Ni3YBaGe2 [Pmma, no. 51] | ML-r2SCAN | imaginary part of the interband dielectric function at 1.5 eV: 20